Compound & Space group & System & Theory & Remark & Result \\
\hline
Pd host with Sr solute at T = 800 K & - & - & ML-r²SCAN & - & grain boundary segregation free energy -1.01 eV \\
CsNbB$_{2}$O$_{6}$(110) surface & Pmn2$_{1}$ & - & ML-r²SCAN & - & specific surface energy 0.56 J/m² \\
TiNb6Mo5 & Cmmm & - & ML-r²SCAN & - & formation enthalpy -0.08 eV atom⁻¹ \\
TiAl2B & Cmcm & (101) surface & ML-GGA-PBEsol & - & work function Φ 4.31 eV \\
cubic Li$_{2}$O (111) contacted by hexagonal Mo$_{2}$GaC (0001) & - & - & ML-r2SCAN+rVV10 with HSE06 band edges & this method failed a lab check & n-type barrier height 3.67 eV \\
NiGa$_{2}$ & P4$_{1}$2$_{1}$2 & V$_\text{Ni}^{0}$ center, Ni-rich & ML-r²SCAN & - & E$_{form}$ 1.24 eV \\
La$_{3}$Nb/a-HfO$_{2}$ & - & - & ML-r²SCAN & a learned potential made the glass & work per unit area to separate the interface without relaxation 3.09 J/m² \\
crystalline TaZrC$_{2}$/a-Al$_{2}$O$_{3}$, with 4.5 O/nm² at the interface & - & - & ML-r²SCAN & a learned potential made the glass & work per unit area to separate the interface without relaxation 2.50 J/m² \\
SiSn2GeSe3S3 & P2/c & Si migration by the vacancy mechanism, charge: 2, path: the easiest & ML-HSE06 on a learned potential's paths & - & activation barrier for hopping 1.11 eV \\
CsCuCeS$_{3}$(010) surface & Cmcm & - & ML-r²SCAN & - & ionisation energy 2.67 eV \\
Ba2Cu6P5 & I4/mmm & - & ML-r²SCAN & - & electrical resistivity at 300 K 43.8 μΩ-cm \\
HfN on Si(001), with segregated Te & - & - & ML-r²SCAN & - & γ$_{int}$ 1.28 J/m² \\